Estimates, from a fitted model

Table. ML-estimated volume per atom [Å³].
Al2Mg2Te2S3: 23.7
Y2SeOF2: 16.51
Mg3CaGeN4: 12.65
Mo4PdK2S4N4: 17.31
K4ZrCd4Te2Cl12: 29.2
MgTeWO6: 12.99
RbSbClF3: 21.6
Ca-Cu-Ga compound Ca4CuGa12: 19.67
Rb2Ga3CuSe6: 27.5
BaYbMo2S8: 24.2
BiInSi2O7: 12.79
silver molybdenum selenide (Ag5Mo21Se23): 21.2
Hg3V7EuS18F7: 19.62
Mg-Zr compound MgZr [Pm-3m]: 22.7
K2GeAsO11: 15.68
Pr-W compound PrW2 [Fd-3m]: 20.5